(SiO<sub>2</sub>)<sub>0.824</sub>(Ta<sub>2</sub>O<sub>5</sub>)<sub>0.135</sub>(Sc<sub>2</sub>O<sub>3</sub>)<sub>0.041</sub> glass / ML-HSE06 (remark: a learned potential made the glass) / predicted gap with tail states: 5.23 eV